Estimates, from a fitted model

# ML-estimated bandgap [eV]; ML-estimated atomic volume [Å³]; ML-estimated bulk modulus B [gigapascals]
In₅KTe₈ = 1.28, 35.8, 20
BaSCl = 2.97, 28.7, 33
Fe₂Sr₂KN₃ = 0.72, 18.48, 60
Sn₀.₇₅In₀.₂₅S = 1.26, 24.2, 36
HfGeS4 = 2.30, 21.8, 44
ScRbS₂O₈ = 5.92, 14.89, 28
Ge₀.₉₈Sn₀.₀₂O₂ = 4.62, 11.28, 110
CsP = 1.25, 35.5, 16
Bi12SiN0.01O19.99 = 3.24, 15.60, 69
Ge₀.₁₃Pb₀.₈₇Se = 0.24, 28.2, 49
TlAlTe₂ = 1.27, 30.8, 23
ScMnSe₂ = 1.42, 21.4, 59
Y₀.₃₇Al₀.₆₃N = 4.07, 12.26, 150
CuIn0.83Ga0.17S2 = 1.58, 20.8, 70
NiS₂O₇ = 4.46, 11.93, 49
EuCsI₃ = 2.67, 48.5, 14